Estimated by a model fitted to DFT

NiSb (10-11) on Ga2Se3 (010) | estimated r2SCAN+rVV10 (remark: this method failed a lab check: work of separation) | work per unit area to separate the interface into two free surfaces: 1.2 J m⁻²
Ni3Sn4 (001) on SrMg (111) | estimated r2SCAN+rVV10 | work per unit area to separate the interface into two free surfaces: 1.77 J m⁻²
YGe3 (010) on Ac (111) | estimated r2SCAN+rVV10 | work per unit area to separate the interface into two free surfaces: 2.39 J m⁻²
PbSe (110) on HfSiO4 (100) | estimated r2SCAN+rVV10 | work per unit area to separate the interface into two free surfaces: 0.89 J m⁻²
NiAl (110) on Si-terminated La2SiO5 (010) (X1 oxyorthosilicate type) | estimated r2SCAN+rVV10 (remark: this method failed a lab check: a work of adhesion's change between two substrates) | reversible work per unit area to separate the interface into two free surfaces: 1.01 J m⁻²
WSi2 (001) on PtAl (110) | estimated r2SCAN+rVV10 | work per unit area to separate the interface into two free surfaces: 3.34 J m⁻²
Ni3C (10-14) on Zr5Al3C (10-10) | estimated r2SCAN+rVV10 | work per unit area to separate the interface into two free surfaces: 4.58 J m⁻²
Zr2Ni (110) on NaI (100) | estimated r2SCAN+rVV10 (remark: this method failed a lab check: work of separation) | work per unit area to separate the interface into two free surfaces: 0.82 J m⁻²
ScNi2 (110) on AgYTe2 (100) | estimated r2SCAN+rVV10 (remark: this method failed a lab check: work of separation) | work per unit area to separate the interface into two free surfaces: 2.01 J m⁻²
Co2Si (100) on VTc (110) | estimated r2SCAN+rVV10 | work per unit area to separate the interface into two free surfaces: 5.1 J m⁻²
PtAl (111) on Na (111) | estimated r2SCAN+rVV10 | work per unit area to separate the interface into two free surfaces: 1.71 J m⁻²
C2/m In2Si2O7(110) on F-43m CdSe(100) | estimated r2SCAN+rVV10 | work per unit area to separate the interface into two free surfaces: 0.64 J m⁻²
Rb2PbCl6 (111) on SrF2 (111) | estimated r2SCAN+rVV10 | work per unit area to separate the interface into two free surfaces: 0.35 J m⁻²
FeNi3 (110) on SrY2O4 (001) | estimated r2SCAN+rVV10 (remark: this method failed a lab check: work of separation) | work per unit area to separate the interface into two free surfaces: 1.71 J m⁻²
CaHCl (001) on hexagonal Si3N4 (10-10) | estimated r2SCAN+rVV10 | work per unit area to separate the interface into two free surfaces: 0.46 J m⁻²
TiRu (100) on Hf5Te4 (110) | estimated r2SCAN+rVV10 | work per unit area to separate the interface into two free surfaces: 2.74 J m⁻²